Machine-learning estimates, not calculations

- I4/mcm CoSn<sub>2</sub> (110) on top of P6<sub>3</sub>/mmc Mg (10-10): ML-predicted r2SCAN+rVV10 work of separation 1.64 J/m²
- R-3m PtCoO<sub>2</sub> (01-12) on top of I4/mcm CoSn<sub>2</sub> (100): ML-predicted r2SCAN+rVV10 work of separation 1.65 J/m²
- Fm-3m Pt (100) on top of I4/mcm Mo<sub>2</sub>B (101): ML-predicted r2SCAN+rVV10 work of separation 5.66 J/m²
- Pm-3m ScPt<sub>3</sub> (110) on top of Pnma SrSnO<sub>3</sub> (001): ML-predicted r2SCAN+rVV10 (remark: this method failed a lab check: work of separation) work of separation 2.31 J/m²
- KCl (001) (rock salt structure)–In (101) interface: ML-predicted r2SCAN+rVV10 (remark: this method failed a lab check: a work of adhesion's change between two substrates) work of separation 0.24 J/m²
- Fm-3m ThO<sub>2</sub> (110) on top of Fm-3m AgCl (100): ML-predicted r2SCAN+rVV10 work of separation 0.96 J/m²
- Fm-3m Au (100) on top of P6<sub>3</sub>/mmc Hf (0001): ML-predicted r2SCAN+rVV10 work of separation 4.4 J/m²
- F-43m CdTe (111)A on top of R-3m Bi<sub>2</sub>Te<sub>3</sub> (0001): ML-predicted r2SCAN+rVV10 work of separation 0.34 J/m²